Compound & Symmetry & Case & Theory & Result \\
\hline
MgPbO$_{3}$ (001) & Cmcm & from the bulk band edges & ML-HSE06 & E$_{vac}$ − E$_{VBM}$ 7.98 eV \\
Ruddlesden–Popper Ba$_{3}$Zr$_{2}$O$_{7}$ (001) & - & - & ML-RPBE & ΔE_Cl (RPBE) 0.06 eV \\